| Compound | Symmetry | Method | E_f [eV/atom] |
|---|---|---|---|
| K6In6Re2IrO21 | P-1 | ML-r²SCAN | -1.8 |
| Hg3Cd2O6 | R-3c | ML-r2SCAN+U+rVV10 | -0.7 |
| MnCoNi2Ge2 | Pmma | ML-r²SCAN | -0.2 |
| Ba8Mg3Zn6As3 | I-43m | ML-r²SCAN | -0.5 |